Estimates, from a fitted model

For each compound: ML-estimated band gap [eV]; ML-estimated optical dielectric constant
Rb3Zr2V5S18 | 1.27, 5.7
As4Pb6.65Mg0.35Se13 | 0.88, 14.1
TlBi2S4Cl | 1.28, 9.6
Na3TbBr6 | 4.93, 2.90
Cs2SnI5.72Cl0.28 (Fm-3m, cubic) | 1.30, 4.51
CaWN2 | 1.26, 11.1
Tl2Sb2MoSe6 | 0.88, 12.6
Bi3Si0.12Ge2.88O10.5 (C2/m, monoclinic) | 3.48, 4.44
Na3Ga3As4 | 1.24, 9.2
GaSb0.02As0.98 | 1.32, 11.1
KCuSnTe3 | 0.56, 10.0
RbIn(GeSe3)2 | 2.16, 5.8
Si4Bi6S17 | 1.55, 8.9
Ba3F3BiO3 | 3.50, 3.50
RbSc(SeS3)2 | 1.96, 5.1
Na2P2H19C3S12N | 3.42, 3.39